# ML estimates for materials that may not exist (not calculations)

With ML-r2SCAN+rVV10, we obtain for the Zn$_{2}$In$_{2}$Se$_{5}$ homobilayer (remark: this method failed a lab check) a work of adhesion of 0.379 J/m2.

With ML-r²SCAN, we obtain for Cu1 O3 Ta1 (R$\bar{3}$c) a formation energy from the elements of -2.22 eV per atom.